Neural-network predictions for materials that may not exist (not calculations).

crystal	theory	remark	electron Schottky barrier [eV]
Pm-3m CoAl(100) on P42/mnm SnO2(110)	ML-r2SCAN+rVV10 with HSE06 band edges	this method failed a lab check	-0.31
TiSi2(001) [Fddd]/tetragonal ZrO2(101)	ML-r2SCAN+rVV10 with HSE06 band edges	this method failed a lab check	1.50
Fm-3m NdSe(100) on Ia-3 La2O3(110)	ML-r2SCAN+rVV10 with HSE06 band edges	this method failed a lab check; 4f levels left out	0.66
fcc Au(100)/orthorhombic MgB4(001)	ML-r2SCAN+rVV10 with HSE06 band edges	this method failed a lab check	0.93
P63/mmc Zr(10-10) on R-3c GaF3(0001)	ML-r2SCAN+rVV10 with HSE06 band edges	this method failed a lab check	0.78
tetragonal Mo5Si3(100)/tetragonal ZnSnAs2(110)	ML-r2SCAN+rVV10 with HSE06 band edges	this method failed a lab check	0.23
cubic HoTl(100)/rhombohedral RbErS2(0001)	ML-r2SCAN+rVV10 with HSE06 band edges	this method failed a lab check; 4f levels left out	2.84
cubic ZrIr3(111)/hexagonal BN(0001)	ML-r2SCAN+rVV10 with HSE06 band edges	this method failed a lab check	2.62
Fm-3m Rh(100) on P42/mnm SnO2(110), fit 2	ML-r2SCAN+rVV10 with HSE06 band edges	this method failed a lab check	0.05
hexagonal MnSb(10-11)/orthorhombic LaYO3(110)	ML-r2SCAN+rVV10 with HSE06 band edges	this method failed a lab check	2.52
rhombohedral Pt3Te4(0001)/orthorhombic BaGeO3(001), coincidence cell 2	ML-r2SCAN+rVV10 with HSE06 band edges	this method failed a lab check	3.10
hexagonal TaB2(0001)/monoclinic SrSiO3(10-1)	ML-r2SCAN+rVV10 with HSE06 band edges	this method failed a lab check	1.81